Rough figures, taken from calculations and perturbed at random.

For a system consisting of the lithium-gold pair (Liᵢ–Au_Si) in Si (silicon), the approximate HSE06 hybrid DFT binding energy (energy cost of separating the pair) for (Au_Si–Liᵢ)⁻² formed from Au_Si⁻¹ + Liᵢ⁺¹ + 2 e⁻ is about 0.9 eV.
With exchange and correlation described by approximate PBE0, the binding energy (energy cost of separating the pair) for (As_Si–Va_Si)⁻⁵ formed from As_Si⁻¹ + Va_Si⁻⁴ for As on Si's site next to a vacancy of Si in alpha-quartz SiO2 (P3221) (remark: As_Si–v_Si(-5) can rearrange into a lower defect; the host may rearrange around As_Si–v_Si(-5); As_Si–v_Si(-5) may not be converged; v_Si(-4) may not be converged) is about -0.99 eV.
If approximate r2SCAN meta-GGA is used for the nitrogen-calcium pair (N_O–Ca_La) in rhombohedral perovskite lanthanum aluminate, the resulting binding energy (energy cost of separating the pair) for (Ca_La–N_O)⁻² formed from Ca_La⁻¹ + N_O⁻¹ is about -0.73 eV.
With exchange and correlation described by approximate PBE0, the binding energy (energy cost of separating the pair) for (N_O–Y_Zr)⁺³ formed from N_O⁺⁴ + Y_Zr⁻¹ for the yttrium-nitrogen pair (Y_Zr–N_O) in m-zirconia is about 0.8 eV.
With exchange and correlation described by approximate HSE06 hybrid DFT, the binding energy (energy cost of separating the pair) for (Va_O–Va_Zr)⁻⁴ formed from Va_O⁰ + Va_Zr⁻⁴ for a zirconium–oxygen divacancy (Va_Zr–Va_O) in tetragonal ZrSiO₄ (zirconium silicate) (No. 141) (remark: v_O–v_Zr(-4) may not be converged; v_Zr(-4) may not be converged) is about 0.37 eV.
Method: approximate r2SCAN meta-GGA; property: binding energy (energy cost of separating the pair) for (Ba_Hf–C_O)⁺² formed from Ba_Hf⁻² + C_O⁺⁴; structure: Ba on Hf's site next to C on O's site in monoclinic HfO2 (P21/c); value: 3.57 eV.
If you need the binding energy (energy cost of separating the pair) for (Y_Ca–Hᵢ)⁻² formed from Y_Ca⁻¹ + Hᵢ⁻¹ for Y on Ca's site next to interstitial H in CaF2 (Fm-3m) (remark: the host may rearrange around Y_Ca–H_i(-2); the host may rearrange around Y_Ca(-1)), approximate PBE0 gives -0.07 eV.
This section concerns the lithium-nitrogen pair (Liᵢ–N_O) in m-hafnium oxide (remark: some electrons of N_O–Li_i(-2) may be the host's own; some electrons of Li_i(-1) may be the host's own), whose binding energy (energy cost of separating the pair) for (N_O–Liᵢ)⁻² formed from N_O⁻¹ + Liᵢ⁻¹ in approximate PBE0 is about -0.2 eV.
Approximate HSE06 hybrid DFT | Bi on Ge's site next to interstitial H in diamond-cubic Ge (Fd-3m) | binding energy (energy cost of separating the pair) for EF at midgap | about 0.8 eV
